These calculated values have been blurred a little, so none is exact

Formula; Space group; Case; Theory; (2+/+) defect level below the bottom of the conduction band [eV]
wurtzite AlN; P63mc; Zn on Al's site next to a vacancy of N; approximate HSE06; 4.16